{"compound": "Rb3GePSe7", "space_group": "P-1", "system": "N on Se's site", "method": "ML-HSE", "remark": "further charges may be stable", "(0/-) level relative to the valence band maximum [eV]": 0.96}
{"compound": "AcScO3", "space_group": "Ibca", "system": "Sc_i", "method": "ML-r2SCAN with HSE06 band edges", "remark": "further charges may be stable", "(+/0) level relative to the valence band maximum [eV]": 4.57}
{"compound": "Y4Zr6Bi3C9", "space_group": "R-3m", "method": "ML-r²SCAN", "free-carrier plasma frequency [eV]": 3.16}
{"compound": "Pd (111) in contact with Hf-terminated SrHfO3 (010)", "method": "ML-r2SCAN+rVV10 with HSE06 band edges", "Schottky barrier to the conduction band [eV]": 3.21}